Estimates for ideal, clean interfaces

{"formula": "Fd-3m LaNi2(100) on Pnma NdBO3(101)", "xc": "surrogate r²SCAN+rVV10", "remark": "this method failed a lab check: work of separation", "work of separation [J/m²]": 1.49}
{"formula": "ZrRh₃(110)/TiSi₂(021) [Cmcm]", "xc": "surrogate r²SCAN+rVV10", "work of separation [J/m²]": 5.19}
{"formula": "Mg₂Si(110)/Cu₂GeSe₃(010)", "xc": "surrogate r²SCAN+rVV10", "work of separation [J/m²]": 1.3}
{"formula": "monoclinic BiVO₄(010)/ferroelectric orthorhombic ZrO₂(100)", "xc": "surrogate r²SCAN+rVV10", "work of separation [J/m²]": 2.21}
{"formula": "P63/mmc Ru(0001) on Cmce Ga(001)", "xc": "surrogate r²SCAN+rVV10", "work of separation [J/m²]": 3.54}
{"formula": "Mg(10-11)/Zr(10-11)", "xc": "surrogate r²SCAN+rVV10", "work of separation [J/m²]": 2.45}
{"formula": "TiN(001) on ZrSiO4(101) (zircon structure)", "xc": "surrogate r²SCAN+rVV10", "remark": "this method failed a lab check: a work of adhesion's change between two substrates", "work of separation [J/m²]": 1.26}
{"formula": "MoP(10-11)/CuSe₂(001)", "xc": "surrogate r²SCAN+rVV10", "work of separation [J/m²]": 2.26}
{"formula": "PtSe₂(0001)/Nb₅Te₄(110)", "xc": "surrogate r²SCAN+rVV10", "work of separation [J/m²]": 0.43}
{"formula": "In(001)/Nb₂Se₃(10-1)", "xc": "surrogate r²SCAN+rVV10", "work of separation [J/m²]": 0.69}
{"formula": "RuAl(100)/ScN(100)", "xc": "surrogate r²SCAN+rVV10", "remark": "this method failed a lab check: work of separation", "work of separation [J/m²]": 2.82}
{"formula": "CoAl(110) on V-ended V3Si(111) (A15 structure)", "xc": "surrogate r²SCAN+rVV10", "remark": "this method has passed no lab check, and failed one on pairs that react", "work of separation [J/m²]": 3.98}